Estimates for ideal, clean interfaces

InPS₄(100)/Ge₄As₂Te₇(0001) junction by ML-estimated r2SCAN+rVV10 → interfacial work of separation 0.22 J/m^2
NdGa₂(0001)/rhombohedral InSe(0001) junction by ML-estimated r2SCAN+rVV10 (remark: this method failed a lab check: work of separation) → interfacial work of separation 2.04 J/m^2
HgIn(01-12)/NiAl(110) junction by ML-estimated r2SCAN+rVV10 → interfacial work of separation 1.67 J/m^2
MnSb(10-10)/PdGa(100) junction by ML-estimated r2SCAN+rVV10 → interfacial work of separation 1.5 J/m^2